Ce3Th4O14 (C2/m, No. 12) / ML-PBE0 / static dielectric constant κ 24.8
Sr3As2P4Se12S6 (P2_1/c, No. 14) / ML-r²SCAN and r²SCAN+rVV10 / static dielectric constant κ 10.1